We used a machine-learned model to estimate what the named method would give for every value below; these are not calculations or measurements. Some random noise has been added.

The ML-estimated r2SCAN interfacial dopant segregation energy for an interstitial Pd atom where Cu₃Se₂ meets Si(001) (remark: an idealized interface) is -0.6 eV.
If you need the dopant segregation energy (best interface site relative to the semiconductor interior, negative if the interface is preferred) for one Ta atom in an interstitial position at the interface of Si(001) with an overlayer of a-Hf₀.₅Zr₀.₅O₁.₄₅N₀.₃₆ (remark: an idealized interface; a learned potential made the glass), ML-estimated r2SCAN gives -2.43 eV.
ML-estimated r2SCAN bulk-to-interface transfer energy (dopant energy at the best interface site minus that in the semiconductor) for the Mg-on-Si substitution at the boundary between SiGe(001) and a film of Hf₅Sn₃ (relaxed from COD 1523285) (remark: an idealized interface): -3.2 eV.
Next is Zn on a host lattice site at the buried interface of a-Ba₀.₈La₀.₂O₁.₁-covered Si(001) (remark: an idealized interface; a learned potential made the glass), where ML-estimated r2SCAN puts the segregation energy at -0.8 eV.
Next is an interface between Ru and SiGe(001) containing Mn at an interstitial site (remark: an idealized interface), where ML-estimated r2SCAN puts the minimum segregation energy (interface minus semiconductor interior, at the most favourable site) at -2.3 eV.
Property: best-site segregation energy; system: the In_Si substitutional defect at the junction of Zr and Si(111) (remark: an idealized interface); ML-estimated r2SCAN value: -1.4 eV.
The ML-estimated r2SCAN data give the minimum segregation energy (interface minus semiconductor interior, at the most favourable site) for an interstitial Co atom at the interface that Si(111) forms with CaGe₂ (CaSi2 type) (remark: an idealized interface) as -1.3 eV.
As for a single Nb interstitial at the plane of contact between a-Si₀.₉Ge₀.₁O₂ and Si(001) (remark: an idealized interface; a learned potential made the glass), the interfacial dopant segregation energy with ML-estimated r2SCAN comes out at -1.0 eV.
With exchange and correlation described by ML-estimated r2SCAN, the dopant segregation energy (best interface site relative to the semiconductor interior, negative if the interface is preferred) for S on the Si sublattice at the PtGe₂/Si(110) interface (remark: an idealized interface) is -2.5 eV.
Our ML-estimated r2SCAN estimate of the bulk-to-interface transfer energy (dopant energy at the best interface site minus that in the semiconductor) for As on the Si sublattice at the SiGe(001) face beneath a layer of WSi₂ (remark: an idealized interface) is -0.8 eV.
Within ML-estimated r2SCAN, the segregation energy (dopant energy at the best interface site minus that inside the semiconductor) for the vanadium interstitial at an interface site in the Zr₃Au (relaxed from COD 1510331)/Si(110) stack (remark: an idealized interface) comes to -2.6 eV.
